ML estimates for real and hypothetical materials (not simulated directly):

[ML-r2SCAN, quasi-harmonic to first order] Ni₃Zn₃Ga in No. 166: mean linear thermal expansion coefficient at 300 K from r2SCAN = 14.4 10⁻⁶/K
[an ML model of a dielectric-dependent hybrid + SOC] K₀.₅Na₀.₅TaO₃/CaZr₀.₅Ti₀.₅O₃ heterojunction, strained to KNbO₃ (001) (remark: this method failed a lab check): ΔEv (first layer relative to the second layer) = 0.11 eV
[ML-r2SCAN meta-GGA] MgGaGeN₃(101) slab in No. 9: ionization energy = 5.35 eV
[ML-r2SCAN+rVV10] AgAlBr4 in P21/c, (001) surface, from the bulk band edges: ionization energy = 6.94 eV
[ML-r2SCAN meta-GGA] Y2Ni3AgSn4 in P-4m2: predicted Eg = 0.00 eV
[ML-r2SCAN with HSE06 band edges] CsCaF₃ in No. 1, La(Ca) center (remark: further charges may be stable): charge-state transition level (0/−) referenced to the VBM = 8.41 eV
[ML-r2SCAN, quasi-harmonic to first order] ZrMn2Si2Pd3 in Pm: mean linear thermal expansion coefficient at 300 K from r2SCAN = 11.8 10⁻⁶/K
[ML-r2SCAN meta-GGA] Ba₁₃CaP₆O₅ in No. 1: predicted Eg = 1.28 eV
[ML-r2SCAN+rVV10 with HSE06 band edges] SiC(110) [F4̄3m] covered by hexagonal PtSb(101̄0) (remark: this method failed a lab check): Schottky barrier height for electrons = 0.69 eV
[ML-HSE06 hybrid DFT] CaAg₂HfO₄ in No. 3: ΔEf = -2.17 eV per atom
[ML-r2SCAN meta-GGA] Hf in No. 194, dilute limit of V doping: impurity solution energy relative to its pure element = 0.61 eV
[ML-r2SCAN meta-GGA] Ag₂Mg(SeO₃)₂ in No. 12: electron effective mass m* = 0.78 m_e
[ML-r2SCAN+rVV10] La₆BiAs₃P₂ in No. 12: ħω_p = 0.65 eV
[ML-r2SCAN meta-GGA] Ba₂Sr₃Pb₅Au₅ in No. 2: shear modulus μ = 18.2 GPa
[ML-r2SCAN with HSE06 band edges] Hf2N2S in Immm, Pm on Hf's site, in the growth that favours it most (remark: further charges may be stable): midgap formation energy = 1.21 eV
[ML-r2SCAN meta-GGA] Hf₆TaN₈(110) slab in No. 225: electron work function = 3.07 eV